Surrogate-model predictions

formula; space group; case; method; remark; result
monoclinic hafnium oxide; P2₁/c; Ba at the Hf position paired with B at the Hf position; ML-estimated hybrid DFT (HSE06); shallow levels aren't counted; (0/-) acceptor level above the valence band 0.9 eV
4H-silicon carbide; P6₃mc; Si-site vacancy paired with P at the Si position; estimated hybrid DFT (HSE06); shallow levels aren't counted; (+/0) donor level above the valence band 0.66 eV
sapphire (alumina); -; Ti at the Al position paired with As at the O position; surrogate hybrid DFT (HSE06); shallow levels aren't counted; (+/0) donor level above the valence band 2.72 eV